# A fitted model's guesses for real and hypothetical materials

[ML-r2SCANh] BaOs2O5 (P2): magnetisation = 0.000 T
[ML-r2SCAN + SOC] Sr2HgO2Cl2 (C2/m, monoclinic): conduction spin splitting = 0.0 meV
[ML-r2SCAN] Pd5Zn6 (P2/m): width of hyperbolic range = 0.000 eV
[ML-r2SCAN + SOC] Si6H6N4O2 (P4mm, tetragonal): valence spin splitting coefficient α = 0.0036 eV Å
[ML-r2SCAN+rVV10 and r2SCAN] AlSbSe3S (P1, triclinic): highest polar longitudinal frequency = 461 cm-1
[ML-r2SCAN+rVV10 and r2SCAN] Na2WS4 (I-42m): mean longitudinal polar phonon = 26.7 meV
[ML-r2SCAN] TiHf2O6 (P42/mnm, tetragonal): electron Frohlich coupling = 4.5
[ML-r2SCAN+rVV10] C12H10Ca2O6 (P-3m1, trigonal): elastic constant (C13) = 15 GPa
[ML-r2SCAN] Cs2RbCo(CN)6 (P21/c, monoclinic), absolute temperature 300 K: frequency below which heat is carried (90%) = 102 cm-1
[ML-r2SCAN+rVV10 and r2SCAN] CaAl2Cl8 (C2/c, monoclinic): electron polaron mass = 0.89 m_e
[ML-r2SCAN] Ce3Ge3Mo7N18 (P-6, hexagonal): spin polarisation of current = 15 %
[ML-r2SCAN+rVV10] Sn3O2F2 (C2/c, monoclinic): density = 5.58 g/cm³